{"formula": "C2H7N4O5MnZn", "sg": "P21/c", "xc": "ML-HSE06", "estimated band gap with spin-orbit coupling [eV]": 3.91}
{"formula": "Zn7PdIn16O32", "sg": "P-43m", "xc": "ML-r²SCANh", "estimated band gap with spin-orbit coupling [eV]": 1.45}
{"formula": "N3RhZn", "sg": "R-3, rhombohedral", "xc": "ML-r²SCAN+U", "estimated band gap with spin-orbit coupling [eV]": 0.17}
{"formula": "BaO10Ra3Sb4", "sg": "P4_1, tetragonal", "xc": "ML-r2SCAN", "estimated band gap with spin-orbit coupling [eV]": 2.23}